ML-HSE06 gives the (10-11) facet of Sr2(BrO3)(OH)3 (P-62m) (from the bulk band edges) an electron affinity (EA) of 1.67 eV. ML-HSE06 predicts that the (31-1) facet of La2AuF8 (C2/m) (from the bulk band edges) has an electron affinity (EA) of 4.90 eV. ML-HSE06 gives the (112) facet of FeY2Se4 (C2/m) (from the bulk band edges) an electron affinity (EA) of 3.79 eV. ML-HSE06 gives the (11-3) facet of Ra2NdBiO6 (P21/c) (from the bulk band edges) (remark: 4f levels left out) an electron affinity (EA) of 2.92 eV.